Machine-learning estimates, not calculations

With ML-predicted hybrid DFT (HSE06), we obtain for Mg on Ga's site next to a vacancy of N in wurtzite GaN (space group P63mc) a binding energy of the complex (energy released on pairing) for n-type limit, EF = Ec of 0.83 eV.

Calculations on the Sn_Y–Li_Y center in cubic Y2O3 (space group Ia-3) with ML-hybrid DFT (HSE06) (remark: shallow levels aren't counted) yield a (0/-1) acceptor level above the valence band of 1.2 eV.

With ML-estimated hybrid DFT (HSE06), we obtain for the V_Zr–Na_Hf center in monoclinic ordered Hf0.5Zr0.5O2 (space group Pc) (ordered alloy structure) a binding energy of the complex (energy released on pairing) for EF = Ev + Eg/2 of -1.27 eV.

Calculations on the Si_Hf–Re_Hf center in orthorhombic HfO2 (space group Pca2_1) with ML-hybrid DFT (HSE06) (remark: shallow levels aren't counted) yield a (+2/+1) double donor level above the valence band of 2.92 eV.

Calculations on the Hf_C–Be_Si center in 4H-SiC (space group P6_3mc) with ML-predicted hybrid DFT (HSE06) yield a binding energy of the complex (energy released on pairing) for Be_Si^{-2} + Hf_C^{0} → (Be_Si-Hf_C)^{-2} of 1.01 eV.

Calculations on a vacancy of Si next to interstitial Mn in beta-Si3N4 (space group P63/m) with estimated hybrid DFT (HSE06) (remark: shallow levels aren't counted) yield a (-3/-4) transition level above the valence band of 5.71 eV.

Calculations on F on O's site next to Sn on Mg's site in MgO (space group Fm-3m) with surrogate hybrid DFT (HSE06) yield a binding energy of the complex (energy released on pairing) for F_O^{+1} + Sn_Mg^{+2} → (F_O-Sn_Mg)^{+3} of -1.13 eV.

With ML-predicted hybrid DFT (HSE06), we obtain for interstitial Ni (Ni_i) diffusion in wurtzite ZnO (charge state +3) a migration barrier of 0.95 eV.

With ML-predicted hybrid DFT (HSE06), we obtain for the F_i–Nb_Si center in sinoite (Si2N2O) (remark: shallow levels aren't counted) a (+1/0) donor level below the conduction band of 6.38 eV.

Calculations on the Zn_Sn–Cl_O center in rutile SnO2 with surrogate hybrid DFT (HSE06) yield a binding energy of the complex (energy released on pairing) for neutral defects of 3.67 eV.

With ML-estimated DFT (r2SCAN), we obtain for interstitial Ga (Ga_i) diffusion in wurtzite BeO (charge state +3) a migration barrier of 1.51 eV.

With ML-predicted hybrid DFT (HSE06), we obtain for In on Ga's site next to interstitial C in β-Ga2O3 (space group C2/m) a binding energy of the complex (energy released on pairing) for In_Ga^{0} + C_i^{+2} → (In_Ga-C_i)^{+2} of -0.04 eV.

With ML-estimated hybrid DFT (HSE06), we obtain for the Cu_i–Mg_Ce center in fluorite CeO2 (remark: shallow levels aren't counted) a (+1/0) donor level above the valence band of 1.01 eV.

With surrogate hybrid DFT (HSE06), we obtain for Ca on In's site next to Sr on In's site in zinc-blende InP (space group F-43m) (remark: shallow levels aren't counted) a (0/-2) transition level above the valence band of 0.43 eV.

With estimated hybrid DFT (HSE06), we obtain for the Si_i–Pd_Si center in diamond cubic Si a binding energy of the complex (energy released on pairing) for Pd_Si^{0} + Si_i^{0} → (Pd_Si-Si_i)^{0} of 2.47 eV.

Calculations on interstitial Y (Y_i) diffusion in zircon-type ZrSiO4 (charge state +1) with estimated DFT (r2SCAN) yield a migration barrier of 0.26 eV.

With estimated hybrid DFT (HSE06), we obtain for P migration by the vacancy mechanism in TiO2 (space group P42/mnm) (rutile, on O's site, paired with a vacancy of O, charge +1) a migration barrier of 1.73 eV.

With estimated hybrid DFT (HSE06), we obtain for the W_Zr–Se_O center in monoclinic ZrO2 a binding energy of the complex (energy released on pairing) for Se_O^{+2} + W_Zr^{+2} → (Se_O-W_Zr)^{+4} of -0.47 eV.

Calculations on Sc on Ga's site next to a vacancy of Ga in zinc-blende GaAs (space group F-43m) with ML-predicted hybrid DFT (HSE06) (remark: shallow levels aren't counted) yield a (0/-1) acceptor level above the valence band of 0.22 eV.

With estimated hybrid DFT (HSE06), we obtain for the Si_Cd–I_Te center in zinc-blende CdTe (space group F-43m) a binding energy of the complex (energy released on pairing) for I_Te^{+1} + Si_Cd^{0} → (I_Te-Si_Cd)^{+1} of 0.52 eV.

With ML-estimated hybrid DFT (HSE06), we obtain for B on In's site next to P on In's site in bixbyite In2O3 (space group Ia-3) (remark: shallow levels aren't counted) a (+3/+2) triple donor level above the valence band of 0.4 eV.

Calculations on the Sr_Si–Si_O center in alpha-quartz SiO2 with surrogate hybrid DFT (HSE06) yield a binding energy of the complex (energy released on pairing) for Si_O^{-2} + Sr_Si^{-2} → (Si_O-Sr_Si)^{-4} of -1.01 eV.

Calculations on the In_La–C_O center in A-type La2O3 with ML-estimated hybrid DFT (HSE06) yield a binding energy of the complex (energy released on pairing) for C_O^{+2} + In_La^{0} → (C_O-In_La)^{+2} of 1.36 eV.

Calculations on the Mn_i–N_Se center in 2H-WSe2 with surrogate hybrid DFT (HSE06) yield a binding energy of the complex (energy released on pairing) for N_Se^{-1} + Mn_i^{+1} → (N_Se-Mn_i)^{0} of 0.97 eV.